A fitted model's guesses (not calculations):

Calculations on La2MgGa14Pt6 (space group P422, No. 89) with ML-r²SCAN yield a smallest intraband plasma frequency of 2.24 eV. Calculations on Ca4AgGe4IrPdAu (space group P4/mmm, No. 123) with ML-r²SCAN yield a smallest intraband plasma frequency of 2.48 eV. Calculations on RhV4Ru5 (space group P4/mmm, No. 123) with ML-r²SCAN yield a smallest intraband plasma frequency of 2.38 eV. With ML-r²SCAN, we obtain for Sr4Pt2Mg3 (space group C2/m, No. 12) a smallest intraband plasma frequency of 2.49 eV.